| Crystal | Symmetry | Case | Theory | Remark | (0/-) CTL above the VBM [eV] |
|---|---|---|---|---|---|
| MoB3As5 | P6_3mc | Si atom occupying an As lattice site (Si_As) | ML-r²SCAN+rVV10 with HSE06 band edges | further charges may be stable | 0.03 |
| BaTa2N4 | Cc | N on Ta's site | ML-HSE06 | further charges may be stable | 2.38 |
| stannite-type SnHgCu2Te4 | - | N atom occupying a Te lattice site (N_Te) | ML-r²SCAN+rVV10 with HSE06 band edges | further charges may be stable | 0.00 |
| CdMgSO | R3m | Li atom occupying a Mg lattice site (Li_Mg) | ML-r²SCAN+rVV10 with HSE06 band edges | further charges may be stable | 0.45 |
| Hf2Sc2O7 | Fd-3m | O self-interstitial (O_i) | ML-r²SCAN with HSE06 band edges | further charges may be stable | 1.13 |
| Sn2Na3ClF6 | R-3c | Na vacancy (V_Na) | ML-r²SCAN with HSE06 band edges | further charges may be stable | 1.35 |
| AsSeF | P2_1/m | antisite F on the Se sublattice (F_Se) | ML-HSE06 | further charges may be stable | 1.74 |
| AgTlSrO2 | P2_1/m | O self-interstitial (O_i) | ML-HSE06 | further charges may be stable | 1.14 |
| Ta2SbS10 | P2_12_12 | S vacancy (V_S) | ML-r²SCAN+rVV10 with HSE06 band edges | further charges may be stable | 1.68 |
| Zn3In2Te6 | C2 | Zn on Te's site | ML-DD-RSH-CAM | further charges may be stable | 1.51 |
| RbLiSO4 | P21/c | Rb on Li's site | ML-r²SCAN with HSE06 band edges | further charges may be stable | 6.78 |
| Sr3Mg2Cu2As4 | P21 | Cu vacancy | ML-HSE06 | further charges may be stable | 0.01 |
| Y2SrF8 | P4/mmm | S atom occupying a F lattice site (S_F) | ML-r²SCAN with HSE06 band edges | further charges may be stable | 4.71 |
| Ga6Ba5O14 | Cmc2_1 | O self-interstitial (O_i) | ML-r²SCAN with HSE06 band edges | further charges may be stable | 2.34 |
| Al3InP4 | P-43m | P vacancy (V_P) | ML-HSE06 | further charges may be stable | 1.75 |
| GeSe2O6 | P2_1/c | antisite Ge on the Se sublattice (Ge_Se) | ML-DD-RSH-CAM | further charges may be stable | 4.83 |
| RhNaSe2 | P-3m1 | antisite Se on the Rh sublattice (Se_Rh) | ML-DD-RSH-CAM | further charges may be stable | 1.06 |
| NbZrLi7O8 | Cm | O vacancy (V_O) | ML-r²SCAN with HSE06 band edges | further charges may be stable | 4.64 |
| orthorhombic GaScSr2O5 | - | N atom occupying an O lattice site (N_O) | ML-DD-RSH-CAM | further charges may be stable | 2.69 |
| Cs2BaPb2S4 | C2/m | Br on S's site | ML-DD-RSH-CAM | further charges may be stable | 2.36 |
| LiBrW2O6 | Cc | Cl atom occupying an O lattice site (Cl_O) | ML-r²SCAN+rVV10 with HSE06 band edges | further charges may be stable | 2.88 |
| ABW-type AlRbSiO4 | - | B atom occupying a Si lattice site (B_Si) | ML-HSE06 | further charges may be stable | 1.84 |
| WSe2 | P6_3/mmc | Sb atom occupying a Se lattice site (Sb_Se) | ML-HSE06 | further charges may be stable | 0.13 |
| Fe2Se3 | Cmc2_1 | N atom occupying a Se lattice site (N_Se) | ML-r²SCAN+rVV10 with HSE06 band edges | further charges may be stable | 0.50 |
| CdCu2GeTe2Se2 | C2 | C atom occupying a Te lattice site (C_Te) | ML-r²SCAN+rVV10 with HSE06 band edges | further charges may be stable | 0.13 |
| SiO2 | C2221 | interstitial H | ML-r²SCAN with HSE06 band edges | further charges may be stable | 5.12 |
| stannite CoCu2GeS4 | - | Al atom occupying a Co lattice site (Al_Co) | ML-r²SCAN with HSE06 band edges | further charges may be stable | 1.61 |
| BAlO3 | R32 | N atom occupying an O lattice site (N_O) | ML-HSE06 | further charges may be stable | 3.25 |
| AuCa2Sb | Fm-3m | Sn atom occupying a Sb lattice site (Sn_Sb) | ML-HSE06 | further charges may be stable | 0.00 |
| CsCdBr3 | P63/mmc | S on Br's site | ML-HSE06 | further charges may be stable | 1.66 |
| Na10Ag2B2AsClO11 | P1 | interstitial O | ML-r²SCAN with HSE06 band edges | further charges may be stable | 1.42 |
| SrAgSbTe3 | P21/m | Ag vacancy | ML-DD-RSH-CAM | further charges may be stable | 0.00 |